Rough figures, taken from calculations and perturbed at random

We ran approximate HSE06 on the first-neighbour pair formed by an extra H atom between lattice sites and an interstitial H atom in ferroelectric orthorhombic HfO2 and found that its binding energy (positive if they attract) (H_i(-1) + H_i(+1) → H_i–H_i(0)) is 0.48 eV.